Values estimated by a neural network for possibly hypothetical materials (not simulated directly):

Task: estimate the ML-r²SCAN+U result for a neutral missing oxygen atom in RbBaSiO3(OH) (space group P2_1, no. 4) (under oxygen-rich conditions).
Answer: E_f 4.64 eV

Q: What does ML-r²SCAN+U give for the (110) face of Sr3CoMn2O9 (space group Cmcm, no. 63) (from the bulk band edges)?
A: The ionization potential is 5.14 eV.

Q: What does ML-DFT (r2SCAN) give for amorphous In82Si14Ga4 oxide (remark: a learned potential made the glass)?
A: The static dielectric constant ε_0 is 14.3.

Task: estimate the ML-DFT (r2SCAN) result for the (10-10) face of Zr3Nb2GaC4 (space group P6_3/mmc, no. 194).
Answer: electron work function 3.64 eV

Q: What does ML-DFT (r2SCAN) give for Mg2Zn15Al2 (space group R-3m, no. 166)?
A: The predicted energy band gap is 0.00 eV.

Q: What does ML-r²SCAN+rVV10 give for the 1L-h-BN/Ti(10-10) interface?
A: The unrelaxed W_sep is 1.61 J/m^2.

Task: estimate the ML-r²SCAN+rVV10 result for amorphous Ni75H18N7 at 1.439 g/cm³ (remark: a learned potential made the glass).
Answer: elastic modulus 84 GPa

Q: What does ML-r²SCAN+rVV10 with HSE06 band edges give for monolayer phosphorene on Pt(110) (remark: this method failed a lab check)?
A: The n-type SBH is 0.42 eV.